Pm-3m ScAl3(100) grown on C2/c BiVO4(010) by ML-r²SCAN+rVV10 (remark: this method failed a lab check) -> ideal work of separation 2.13 J m⁻²
PbGeAs8O12Cl6 (P2/m) by ML-HSE06 (remark: without LO-TO splitting) -> top zone-centre optical mode 876 cm⁻¹
orthorhombic SrO3 (Aea2), F-for-O substitution by ML-r²SCAN with HSE06 band edges (remark: further charges may be stable) -> ε(0/−) − Ev 1.55 eV
orthorhombic ZnNi3Ca3 (Cmcm) by ML-r²SCAN+rVV10 -> modulus of rigidity 28.9 GPa
non-crystalline Ge38Se29Si33 by an ML model of a learned potential -> density (d) 4.12 g/cc
rhombohedral Y3Na3TeS8 (R-3m), (0001) facet by ML-r²SCAN+rVV10 -> VBM depth below vacuum 3.75 eV
hexagonal TaPrB4 (P6/mmm) by ML-r2SCAN -> ΔEf -0.64 eV per atom
a-Cu47Hf26Ir10P17 by ML-r2SCAN (remark: a learned potential made the glass; the modulus is about 15% above a fully relaxed glass's) -> elastic modulus (E) 118 GPa
NiAl(110) contact to ML arsenene by ML-r²SCAN+rVV10 with HSE06 band edges (remark: this method failed a lab check) -> n-type barrier height 0.66 eV
CdAl4P4Se (Imm2), (010) surface by ML-r2SCAN -> E_surf 0.79 J m⁻²
film of BiTi on ZrO2 by ML-r2SCAN (remark: a learned potential made the glass; this method failed a lab check) -> effective metal work function 3.83 eV
amorphous Sn79In8Al7Zn6 oxide by ML-r2SCAN (remark: a learned potential made the glass) -> static dielectric constant 14.5